Surrogate-model predictions

ML-estimated DFT-HSE06 gives Mg on Si's site next to interstitial N in 4H-SiC [P63mc] (remark: shallow levels aren't counted) an E(-/0) - E_VBM of 1.27 eV.